{"formula": "Mo2Al2Sr2O9", "sg": "P21, monoclinic", "case": "at 300 kelvin", "xc": "ML-r2SCAN+U", "lattice thermal conductivity without isotope scattering [W/(m·K)]": 4.0}
{"formula": "Zr5Lu8O22(211)", "sg": "Amm2, orthorhombic", "xc": "ML-r2SCAN", "surface formation energy [J/m^2]": 1.25}
{"formula": "Pb3Si", "sg": "P-4m2, tetragonal", "xc": "ML-r2SCAN", "plasma frequency ωp [eV]": 1.87}
{"formula": "ordered Rb0.5Li0.5CeS2", "sg": "Cmcm, orthorhombic", "xc": "ML-r2SCAN+rVV10", "mh [m0]": 35}
{"formula": "AlNb4Be2ScHf2O19", "sg": "P-1, triclinic", "xc": "ML-r2SCAN", "static dielectric constant κ": 23.5}
{"formula": "La2HfY", "sg": "Fm-3m, cubic", "xc": "ML-r2SCAN", "plasma frequency ωp [eV]": 4.10}
{"formula": "amorphous AsTe4", "xc": "ML-r2SCAN+rVV10", "remark": "a learned potential made the glass", "formation energy E_f [eV per atom]": 0.13}
{"formula": "PuTcB2", "sg": "Pnma", "xc": "ML-r2SCAN", "remark": "without LO-TO splitting", "highest-frequency Γ mode without LO–TO splitting [1/cm]": 752}
{"formula": "AgZn5Al2", "sg": "Pbam", "xc": "ML-r2SCAN", "predicted E_gap [eV]": 0.00}
{"formula": "NbTaRh2Bi2", "sg": "Pmn21", "xc": "ML-r2SCAN", "mh [m0]": 0.78}
{"formula": "Ta9Hf3Y4N23(100)", "sg": "Fmmm, orthorhombic", "xc": "ML-r2SCAN", "ionization potential (IP) [eV]": 4.47}
{"formula": "Tb18Zr5Ga6Sn3O37", "sg": "P42/mmc", "xc": "ML-r2SCAN", "intrinsic resistivity at 300 K [μΩ cm]": 51}